Surrogate-model predictions

surrogate r2SCAN+rVV10 run on YGa₂(0001) on top of HoHg(110) finished: work of separation = 2.29 J m⁻²
surrogate r2SCAN+rVV10 run on NaI(100) on top of HfSe₂(0001) finished: work of separation = 0.21 J m⁻²